Machine-learning estimates, not calculations

At the surrogate HSE06 level, Ge on Al's site next to interstitial N in α-Al2O3 (R-3c) (remark: shallow levels aren't counted) shows a (1+/2+) CTL above the VBM of 2.32 eV.
At the surrogate r²SCAN level, Ta migration by the interstitial mechanism in AlAs (F-43m) (zinc-blende, charge +2) shows a migration barrier of 1.87 eV.
According to ML-HSE06, the complex formed by Y substituting for Si and Be in an interstitial position in quartz (silica) (P3₂21, #154) (remark: shallow levels aren't counted) has a (1-/1+) CTL above the VBM of 6.23 eV.
At the ML-r²SCAN level, Se diffusing interstitially in rocksalt magnesium oxide (Fm-3m, #225) (q = +2) shows a migration barrier of 1.35 eV.
At the ML-predicted HSE06 level, the complex formed by Br substituting for O and F in an interstitial position in rutile germanium dioxide (remark: shallow levels aren't counted) shows a (0/1+) CTL above the VBM of 0.82 eV.
At the estimated HSE06 level, the complex formed by As at a substitutional site and Mn in an interstitial position in α-germanium shows a pairing energy (isolated defects minus complex) for (As_Ge–Mnᵢ)¹⁺ from As_Ge¹⁺ + Mnᵢ⁰ of 0.14 eV.
At the ML-estimated HSE06 level, F on Si's site next to In on Si's site in diamond cubic Si (Fd-3m) (remark: shallow levels aren't counted) shows a (0/1+) CTL above the VBM of 0.66 eV.
At the surrogate HSE06 level, B on C's site next to interstitial Li in 4H-SiC (P63mc) shows a pairing energy (isolated defects minus complex) for EF at midgap of 1.03 eV.